Calculated results with some random noise added

With approximate HSE06, we obtain for Mg on the Hf site paired with a Sr_Hf substitution in monoclinic HfO2 (remark: the host may rearrange around Mg_Hf–Sr_Hf(+1); a lower state of Mg_Hf–Sr_Hf(+1) may be missing; the host may rearrange around Mg_Hf–Sr_Hf(0)) a CBM-referenced depth of ε(+1/0) of 5.22 eV.